Estimated by a model fitted to DFT

At the ML-predicted r²SCAN level, Si diffusing interstitially in bixbyite diindium trioxide (charge state +2) shows a migration barrier of 1.6 eV. According to ML-estimated r²SCAN, Cu diffusing interstitially in rutile titanium(IV) oxide (charge state +3) has a migration barrier of 0.44 eV. According to ML-predicted r²SCAN, Lu diffusing interstitially in β-trisilicon tetranitride (charge state +1) has a migration barrier of 0.4 eV. At the ML-predicted r²SCAN level, Zr diffusing interstitially in rhombohedral lithium metatantalate (charge state +4) shows a migration barrier of 3.6 eV. At the estimated r²SCAN level, Co diffusing interstitially in bixbyite scandium sesquioxide (charge state 0) shows a migration barrier of 0.82 eV. At the surrogate r²SCAN level, migration of the As_{Si}–Va_{Si} pair in Si (elemental silicon) (charge state -2) shows a migration barrier of 1.16 eV. According to ML-estimated r²SCAN, N diffusing interstitially in corundum aluminum(III) oxide (charge state -1) has a migration barrier of 1.77 eV. According to ML-estimated HSE06, I migration by the interstitial mechanism in La2O3 [P-3m1] (hexagonal, charge -1) has a migration barrier of 0.83 eV. According to ML-predicted HSE06, migration of the Mg_{C}–Va_{C} pair in 3C-carborundum (charge state -1) has a migration barrier of 5.19 eV. At the ML-HSE06 level, W migration by the interstitial mechanism in GaP [F-43m] (zinc-blende, charge +4) shows a migration barrier of 1.99 eV. At the ML-predicted r²SCAN level, Ca diffusing interstitially in bulk 2H-tungsten(IV) sulfide (charge state +2) shows a migration barrier of 1.47 eV.